Estimates from a network trained on simulations for known or invented materials.

ML-r2SCAN meta-GGA run on MnInGaScO6 (space group P31m, No. 157) finished: bulk elastic modulus = 183 GPa
ML-HSE06 on a learned potential's paths run on Ba3SiTe5 (space group Pnma, No. 62), Ba vacancy hopping, ion charge: 2, path: the easiest finished: diffusion energy barrier = 0.9 eV
ML-r2SCAN meta-GGA run on epsilon-indium sulfide, (01-12) face, from the bulk band edges finished: ionization energy = 6.4 eV
ML-PBE0 run on (NH4)2HAsO4 (space group P21/c, No. 14) finished: high-frequency relative permittivity = 2.4
ML-r²SCAN+rVV10 run on As2Te (space group P-3m1, No. 164) (remark: without LO-TO splitting) finished: highest phonon wavenumber at q = 0 (without LO–TO splitting) = 222 cm-1
ML-r2SCAN meta-GGA run on K3Y3InO7 (space group I-42d, No. 122) finished: bulk elastic modulus = 82 GPa
ML-r²SCAN with HSE06 band edges run on Mg2PdSi2O8 (space group P4bm, No. 100), V_Mg, growth conditions most conducive to defect formation (remark: further charges may be stable) finished: formation energy (E_F = E_g/2) = 3.4 eV
ML-r2SCAN meta-GGA run on Ba2SnS4 (space group P4122, No. 91) finished: r2SCAN high-frequency relative permittivity = 5.2
ML-r²SCAN+rVV10 run on amorphous 62.1SiO2·26.9K2O·11P2O5 (remark: a learned potential made the glass) finished: per-atom formation energy = -2.7 eV/atom
ML-r²SCAN+rVV10 run on amorphous 94ZnO·6GeO2 (remark: a learned potential made the glass) finished: per-atom formation energy = -1.6 eV/atom
ML-HSE06 + spin-orbit coupling run on interface of In0.125Ga0.875As0.75Sb0.25 with GaAsP (75% P) grown on GaAs(001) (remark: this method failed a lab check) finished: conduction band lineup (GaAs0.25P0.75 measured from In0.125Ga0.875As0.75Sb0.25) = 0.2 eV
ML-r²SCAN+rVV10 run on amorphous 59Ta2O5·41Ga2O3 (remark: a learned potential made the glass) finished: E-modulus = 88 GPa
ML-r2SCAN meta-GGA run on ZrSc4Al3ZnCo3 (space group Cmmm, No. 65) finished: elastic shear modulus = 60 GPa
ML-r²SCAN+rVV10 with HSE06 band edges run on Sr2Ge(100)/GeSe(100) junction finished: valence band lineup (Sr2Ge measured from GeSe) = 0.7 eV
ML-r²SCAN with hybrid band edges run on film of amorphous Nb2O5 on 1L-MoTe2 (remark: a learned potential made the glass; this method failed a lab check) finished: electron tunneling barrier = -0.3 eV
ML-r²SCAN+U run on Ho6IrO12 (space group R-3), neutral Ir vacancy, Ir-rich finished: formation enthalpy = 9.4 eV